Compound & Space group & Theory & Maximum spin moment within an atomic sphere [μ_B] \\
\hline
Cs3MgMn2Cl9 & R3m & ML-r2SCAN+U+rVV10 & 4.44 \\
Hf$_{2}$Cr$_{4}$Si$_{5}$ & Ibam, No. 72 & ML-r2SCAN meta-GGA & 1.69 \\
LaCoP2 & P21/m & ML-r2SCAN meta-GGA & 0.69 \\
Y2FeRhC4 & Amm2 & ML-r2SCAN meta-GGA & 1.90 \\
YLaKRuO$_{6}$ & I$\bar{4}$, No. 82 & ML-r2SCAN meta-GGA & 1.50 \\
Sr5MnSb2O11 & Cmcm & ML-r2SCAN+U & 4.15 \\
Sc4CuO7 & C2/m & ML-r2SCAN meta-GGA & 0.60 \\
Tl$_{2}$MnSnS$_{4}$ & Pna2$_{1}$, No. 33 & ML-r2SCAN meta-GGA & 4.15 \\
VMoP4 & P6/mmm & ML-r2SCAN meta-GGA & 0.52 \\
Y3FeGaO7 & P63 & ML-r2SCAN meta-GGA & 3.36 \\
MgMn7Ni16Sb16 & C2 & ML-r2SCAN meta-GGA & 3.99 \\
Pb$_{5}$FeMo$_{4}$O$_{15}$ & P1, No. 1 & ML-r2SCAN+U & 3.75 \\
Mn3Ga10 & P63/mmc & ML-r2SCAN meta-GGA & 2.91 \\
NiGa$_{2}$FeO$_{6}$ & C2/c, No. 15 & ML-r2SCAN+U & 3.82 \\
Mn2FeCo3S5O8 & P-4 & ML-r2SCAN+U & 3.76 \\
CuSr$_{14}$MnO$_{16}$ & Pmmm, No. 47 & ML-r2SCAN+U & 4.11 \\